Machine-learning estimates, not calculations

Task: estimate the ML-predicted r²SCAN+rVV10 result for Ce (001) on top of B-terminated Ta2B (001) (CuAl2 structure) (remark: this method has passed no lab check, and failed one on pairs that react).
Answer: ideal work of separation (W_sep) 3.48 J/m2

Task: estimate the ML-predicted r²SCAN+rVV10 result for cubic Mo3Si (100) on tetragonal AuI (001) (remark: this method failed a lab check: work of separation).
Answer: separation work 1.65 J/m2

Task: estimate the ML-predicted r²SCAN+rVV10 result for hexagonal CuS (0001) on orthorhombic PbCl2 (001) (remark: this method failed a lab check: work of separation).
Answer: separation work 0.43 J/m2

Task: estimate the ML-predicted r²SCAN+rVV10 result for R-3m RbLuSe2(10-11) on R-3m RbDyS2(10-11).
Answer: separation work 0.65 J/m2

Q: What does ML-predicted r²SCAN+rVV10 give for cubic Cu (100) on orthorhombic TiSi (001)?
A: The separation work is 2.9 J/m2.

Q: What does ML-predicted r²SCAN+rVV10 give for I-42d AgGaSe2(103) on F-43m TiCoSb(110)?
A: The separation work is 1.69 J/m2.

Q: What does ML-predicted r²SCAN+rVV10 give for cubic CsAu (100) on orthorhombic PtGeSe (100)?
A: The separation work is 1.11 J/m2.

Q: What does ML-predicted r²SCAN+rVV10 give for Fm-3m InTe(111) on Pmn21 TaIrTe4(001)?
A: The separation work is 0.41 J/m2.

Task: estimate the ML-predicted r²SCAN+rVV10 result for orthorhombic ScGe (111) on cubic PrHg (100).
Answer: separation work 1.93 J/m2

Q: What does ML-predicted r²SCAN+rVV10 give for cubic AuZn (111) on hexagonal Hf (0001)?
A: The separation work is 3.71 J/m2.

Q: What does ML-predicted r²SCAN+rVV10 give for Fd-3m YRh2(100) on P21/m HfSe3(101) (remark: this method failed a lab check: work of separation)?
A: The separation work is 2.81 J/m2.

Q: What does ML-predicted r²SCAN+rVV10 give for cubic Pd (110) on cubic Ge (110) (remark: this method failed a lab check: work of separation)?
A: The separation work is 3.99 J/m2.